PtPd2Ag2Ta5Tm2 (space group P1) by ML-r2SCAN → unscreened plasma frequency 3.0 eV